Estimates, from a fitted model

Columns: ML-estimated Debye temperature Θ_D [K]; ML-estimated thermal conductivity [W m⁻¹ K⁻¹]
Pt0.35Pd0.65Te2 is 210 17.6
YGaTe4 is 190 1.09
TaAgSn is 230 9.4
K8ZrP4 is 230 1.03
cubic NbVN [Im-3m, no. 229] is 560 34.1
Se4Pt2O is 210 2.72
Sr2Cu0.67Zn0.33TeO6 is 390 2.47
La0.8Nd0.2Cu0.4Te2 is 210 0.81
As12S is 230 2.90
Al2Sb is 260 47.6
Ca0.85Sr0.15Pd3P is 240 15.8
MnMo is 400 20.1
Mn3Ge2O6 is 450 3.98
GaIn2 is 150 58
TaSeTe is 170 5.3
GdVCd is 240 8.7
TlGaP2S6 is 190 1.05
Nb0.2Ru1.8 is 470 40.7
CeSnHg is 190 1.67
cubic Al1.02Fe0.834Ni0.0438Cu0.1022 [Pm-3m, no. 221] is 570 10.5
NdP3Rh is 390 4.73
Pt2CoMoS6 is 230 4.65
YbFe0.476Rh0.204Si3.13 is 430 4.80
LaFePO0.8F0.2 is 360 3.07
ErPRh is 270 7.3
Hf4Rh2O is 180 3.05
CrAs0.76Sb0.24 is 360 5.5
Sm4Sb2Pb is 190 2.09
Y3In8Ag3 is 230 19.7
InTe3 is 150 2.14
BaLi6TiPt3O12 is 390 2.10
EuPd10As6 is 210 7.6